Values estimated by a neural network for possibly hypothetical materials.

According to an ML model of a learned potential, a-AlYSiOx (Al:Y:Si = 43:42:15) has a ρ_mass of 3.90 g/cm³.
At the ML model of a learned potential level, a-AlSrMgSiOx (Al:Sr:Mg:Si = 47:24:17:12) shows a ρ_mass of 3.26 g/cm³.
At the ML model of a learned potential level, a-Si-Sr-Ta-O-N (cation ratio Si:Sr:Ta = 68:19:13, N/(N+O) = 0.4) shows a ρ_mass of 3.88 g/cm³.
According to an ML model of a learned potential, a-Si–Sb–Se–S (15 at.% Si, 23 at.% Sb, 42 at.% Se and 20 at.% S) has a ρ_mass of 3.88 g/cm³.
At the ML model of a learned potential level, a-Ge-Mg-O-N (cation ratio Ge:Mg = 94:6, N/(N+O) = 0.35) shows a ρ_mass of 3.83 g/cm³.
According to an ML model of a learned potential, a-As–Se–S (28 at.% As, 58 at.% Se and 14 at.% S) has a ρ_mass of 3.93 g/cm³.
According to an ML model of a learned potential, amorphous Sb87La13 oxide has a ρ_mass of 4.68 g/cm³.
At the ML model of a learned potential level, amorphous aluminum scandium oxide (Sc/(Al+Sc) = 0.48) shows a ρ_mass of 3.42 g/cm³.
According to an ML model of a learned potential, a-LaSiTaOx (La:Si:Ta = 48:41:11) has a ρ_mass of 5.11 g/cm³.
According to an ML model of a learned potential, a-Ge–Si–Sb–Te–Se (32 at.% Ge, 20 at.% Si, 6 at.% Sb, 28 at.% Te and 14 at.% Se) has a ρ_mass of 4.61 g/cm³.
At the ML model of a learned potential level, amorphous Si56La32Ti8Ta4 oxide shows a ρ_mass of 3.99 g/cm³.
At the ML model of a learned potential level, a-Ga–Te–S (13 at.% Ga, 43 at.% Te and 44 at.% S) shows a ρ_mass of 4.45 g/cm³.
According to an ML model of a learned potential, a-Ga–Si–Te–Se (43 at.% Ga, 13 at.% Si, 27 at.% Te and 17 at.% Se) has a ρ_mass of 4.66 g/cm³.
According to an ML model of a learned potential, a-Ga–Ge–Te–Se (27 at.% Ga, 10 at.% Ge, 4 at.% Te and 59 at.% Se) has a ρ_mass of 4.47 g/cm³.
According to an ML model of a learned potential, a-Si-La-O-N (cation ratio Si:La = 85:15, N/(N+O) = 0.12) has a ρ_mass of 2.99 g/cm³.
At the ML model of a learned potential level, a-SiMgTaOx (Si:Mg:Ta = 68:24:8) shows a ρ_mass of 2.84 g/cm³.
According to an ML model of a learned potential, a-Ge–As–S (9 at.% Ge, 6 at.% As and 85 at.% S) has a ρ_mass of 2.23 g/cm³.
According to an ML model of a learned potential, a-Ta-Y-Si-Al-O-N (cation ratio Ta:Y:Si:Al = 37:33:22:8, N/(N+O) = 0.23) has a ρ_mass of 5.81 g/cm³.
According to an ML model of a learned potential, a-GaMgAlOx (Ga:Mg:Al = 45:32:23) has a ρ_mass of 3.56 g/cm³.
According to an ML model of a learned potential, a-Te–Se (54 at.% Te and 46 at.% Se) has a ρ_mass of 5.20 g/cm³.
At the ML model of a learned potential level, a-Si–As–Te–Se (12 at.% Si, 14 at.% As, 19 at.% Te and 55 at.% Se) shows a ρ_mass of 4.14 g/cm³.
According to an ML model of a learned potential, a-SiYOx (Si:Y = 95:5) has a ρ_mass of 2.30 g/cm³.
According to an ML model of a learned potential, a-GaSiLaTiOx (Ga:Si:La:Ti = 41:27:26:6) has a ρ_mass of 4.34 g/cm³.
At the ML model of a learned potential level, a-Ge–As–Sb–Se (11 at.% Ge, 18 at.% As, 33 at.% Sb and 38 at.% Se) shows a ρ_mass of 5.12 g/cm³.